ML-r2SCAN gives Ag$_{5}$Zn (space group R32, no. 155) a sunlight absorbed by an opaque piece of 11.0 %. ML-r2SCAN gives Hf$_{6}$Mg$_{23}$Zr (space group Fm$\bar{3}$m, no. 225) a sunlight absorbed by an opaque piece of 32.9 %. ML-r2SCAN predicts that Sr$_{24}$Hf$_{8}$ZnAg$_{7}$ (space group Pm, no. 6) has a sunlight absorbed by an opaque piece of 43.1 %. ML-r2SCAN gives SrMgZr$_{2}$Sc$_{4}$P$_{8}$ (space group P$\bar{3}$m1, no. 164) a sunlight absorbed by an opaque piece of 58.5 %.